Surrogate-model predictions

Compound	Theory	Remark	Work of separation [J/m2]
α-Pt2Si(100) on top of tetragonal MgH2(110)	surrogate r2SCAN+rVV10	this method failed a lab check: work of separation	1.4
hexagonal La(0001) on top of cubic LuPd(100)	surrogate r2SCAN+rVV10	-	2.6
cubic ZrRh3(100) on top of fcc Cu(110)	surrogate r2SCAN+rVV10	-	3.6
L12 NbRh3(110) on top of orthorhombic SrSnO3(001)	surrogate r2SCAN+rVV10	this method failed a lab check: work of separation	2.8
cubic LaRh2(111) on top of B2 PrMg(100)	surrogate r2SCAN+rVV10	-	2.6
cubic ZrRu(111) on top of AlB2-type YSi2(10-10)	surrogate r2SCAN+rVV10	-	4.6
tetragonal Zr2Ni(110) on top of cubic ZrRu(111)	surrogate r2SCAN+rVV10	-	4.3
bcc Li(100) on top of cubic V3Si(100)	surrogate r2SCAN+rVV10	-	2.1
cubic RbGeI3(100) on top of tetragonal Cu2ZnSnSe4(001)	surrogate r2SCAN+rVV10	-	0.4
Pm-3m ScRh3(110) on Fm-3m Li2Te(111)	surrogate r2SCAN+rVV10	this method failed a lab check: work of separation	1.6
orthorhombic ScGe(111) on top of cubic Si(100)	surrogate r2SCAN+rVV10	this method failed a lab check: work of separation	1.7
cubic YZn(110) on top of orthorhombic HfSi(210)	surrogate r2SCAN+rVV10	-	2.5
tetragonal YSi2(001) on top of cubic YIr2(110)	surrogate r2SCAN+rVV10	-	4.3
tetragonal TiAlN2(001) [rock salt (100)] on top of cubic YPt3(110)	surrogate r2SCAN+rVV10	-	3.4
P63/mmc TaS2(0001) on P-3m1 CaMg2As2(0001)	surrogate r2SCAN+rVV10	this method failed a lab check: work of separation	0.8
cubic MgRh2O4(110) on top of hexagonal SrAs(10-10)	surrogate r2SCAN+rVV10	-	3.4
Pm-3m VTc(100) on P63/mmc Tl(0001)	surrogate r2SCAN+rVV10	-	2.4
α-MoB(001) on top of trigonal IrGe4(10-11)	surrogate r2SCAN+rVV10	-	2.4
orthorhombic FeAl6(001) on top of Cu3Au-type PaIr3(110)	surrogate r2SCAN+rVV10	-	5.3
cubic Laves phase NdPt2(110) on top of α-BiTaO4(010)	surrogate r2SCAN+rVV10	this method failed a lab check: work of separation	2.1
R-3m Y2C(0001) on I41/amd Mg2NF(101)	surrogate r2SCAN+rVV10	this method failed a lab check: work of separation	1.1
P63/mmc Er(0001) on Fd-3m ZrMo2(110)	surrogate r2SCAN+rVV10	-	3.5
cubic LiI(110) on top of β-KBiS2(10-14)	surrogate r2SCAN+rVV10	-	0.3
cubic SrHg(111) on top of cubic Ge(110)	surrogate r2SCAN+rVV10	this method failed a lab check: work of separation	1.7